Estimated by a model fitted to DFT

1. bulk 2H-MoS2, nearest-neighbor pair of Zn on the Mo site and Ta in place of one Mo atom: ML-HSE06 binding energy for Ta_Mo(-1) + Zn_Mo(0) + h⁺ → Ta_Mo–Zn_Mo(0) 0.33 eV
2. diamond cubic Si in Fd-3m, Ni_i-Ni_i complex: estimated HSE06 binding energy (positive if they attract) (Fermi level at mid-gap) 0.12 eV
3. tetragonal SrTiO3, Cd on the Ti sublattice directly beside a single Cl atom replacing O: estimated HSE06 binding energy with pair and constituents neutral 2.81 eV
4. polar orthorhombic HfO2, Ba on Hf's site next to F on O's site: surrogate HSE06 binding energy, neutral complex from neutral partners 4.82 eV
5. bixbyite In2O3, nearest-neighbor pair of titanium on the indium site and sulfur in place of one oxygen atom: surrogate HSE06 defect-pair binding energy for S_O(+2) + Ti_In(+1) → S_O–Ti_In(+3) -0.32 eV
6. beta-SiC, N_C substitution paired with Pt on the C site: ML-predicted HSE06 binding energy (positive if they attract) (N_C(+1) + Pt_C(+2) → N_C–Pt_C(+3)) -0.69 eV
7. hexagonal BN, interstitial H directly beside Sb at a site normally held by B: ML-predicted HSE06 charge-conserving binding energy for Sb_B(+2) + H_i(+1) → Sb_B–H_i(+3) -1.18 eV
8. wurtzite GaN, nearest-neighbor pair of a manganese atom occupying a gallium site and a Mn_Ga substitution: ML-predicted HSE06 neutral binding energy 0.56 eV
9. zinc-blende SiGe, Be on the Ge site paired with a Mg atom occupying a Si site, an ordered alloy: ML-predicted HSE06 complex binding energy, Be_Ge(-2) + Mg_Si(0) + 2 h⁺ → Be_Ge–Mg_Si(0) 0.77 eV
10. cubic GaAs, Ag_Ga-Se_As pair: ML-HSE06 reaction energy gain for Ag_Ga(-1) + Se_As(+1) → Ag_Ga–Se_As(0) 0.68 eV
11. beta-Ga2O3, nearest-neighbor pair of a P_Ga substitution and As in place of one O atom: ML-predicted HSE06 binding energy (positive if they attract) (between neutral defects) 2.22 eV
12. diamond (C), Li_i-Li_i complex: ML-HSE06 binding energy when E_F lies at the valence band's top -0.52 eV
13. wurtzite ZnO in P63mc, Si at an O site beside S replacing an O atom: surrogate HSE06 reaction energy gain for S_O(0) + Si_O(0) → S_O–Si_O(0) 0.32 eV
14. zinc-blende ZnS, interstitial Cr beside Ba substituting for Zn: ML-predicted HSE06 fixed-charge binding energy for Ba_Zn(0) + Cr_i(+2) → Ba_Zn–Cr_i(+2) 0.25 eV
15. anatase (TiO2), extra, interstitial C atom beside a W_Ti substitution: ML-HSE06 binding energy (positive if they attract) (W_Ti(+2) + C_i(+2) → W_Ti–C_i(+4)) 0 eV
16. HfSiO4 in I41/amd, P at a site normally held by Si and the Na_Si substitutional defect on neighbouring sites: surrogate HSE06 binding energy in the neutral charge state 5.84 eV
17. bulk 2H-WSe2, first-neighbour pair formed by the Zn-on-W substitution and one Hf atom in place of a host W atom: ML-predicted HSE06 pair binding energy (Hf_W(-1) + Zn_W(-1) → Hf_W–Zn_W(-2)) 0.35 eV
18. zinc-blende InP in F-43m, Nb on In's site next to Zn on In's site: estimated HSE06 complex binding energy for total charge -1 0.03 eV
19. CuAu-type InGaAs2, Ag on In's site next to Be on Ga's site, an ordered alloy: surrogate HSE06 binding energy (positive if they attract) (Fermi level at the conduction band's bottom) -0.45 eV
20. cubic GaSb, complex of Ti substituting for Ga and an extra, interstitial Li atom: ML-estimated HSE06 binding energy of the 0 complex 0.04 eV
21. corundum (Al2O3), complex of a single Y atom replacing Al and F at an interstitial site at nearest-neighbour separation: ML-predicted HSE06 energy lowering upon pairing, Y_Al(0) + F_i(+1) → Y_Al–F_i(+1) 0.74 eV
22. sinoite (Si2N2O), Y_Si-H_i pair: surrogate HSE06 binding energy associated with Y_Si(-1) + H_i(-1) → Y_Si–H_i(-2) -0.29 eV
23. quartz (SiO2) in P3221, Sb_Si substitution beside a F_O substitution: surrogate HSE06 charge-neutral pair binding energy 4.56 eV
24. wurtzite AlN in P63mc, nearest-neighbour pair of a single Mg atom replacing Al and an extra C atom between lattice sites: ML-estimated HSE06 binding energy at E_F = the conduction band's bottom -0.71 eV
25. zinc-blende AlAs, C on Al's site next to Zr on Al's site: ML-HSE06 binding energy (positive if they attract) (Fermi level at mid-gap) -0.08 eV
26. monoclinic ZrO2, empty O lattice site with P on the Zr sublattice as its nearest neighbour: ML-predicted HSE06 pair binding energy (P_Zr(-1) + v_O(0) → P_Zr–v_O(-1)) 1.11 eV
27. HfZrO4 in Pc, nearest-neighbour pair of one Na atom in place of a host Hf atom and P at a site normally held by O, an ordered alloy: ML-predicted HSE06 binding energy (positive if they attract) (between neutral defects) 6.29 eV
28. rutile SnO2, O vacancy paired with C occupying one O site at nearest-neighbour distance: estimated HSE06 binding energy (positive if they attract) (C_O(+4) + v_O(+2) → C_O–v_O(+6)) -1.38 eV
29. ZrSiO4 in I41/amd, Ag_Si-La_Zr complex: ML-predicted HSE06 binding energy (positive if they attract) (between neutral defects) 0.76 eV
30. rhombohedral perovskite LaAlO3, extra F atom between lattice sites paired with Sr substituting for La at nearest-neighbour distance: ML-HSE06 binding energy with pair and constituents neutral 0.89 eV
31. tetragonal GeO2, cadmium substituting for germanium next to an interstitial vanadium atom: ML-HSE06 complex binding energy (Fermi level in the middle of the gap, > 0 is attractive) 3.14 eV
32. germanium, Be substituting for Ge paired with one C atom in place of a host Ge atom at nearest-neighbour distance: estimated HSE06 binding energy (positive if they attract) (Be_Ge(-2) + C_Ge(0) → Be_Ge–C_Ge(-2)) 0.05 eV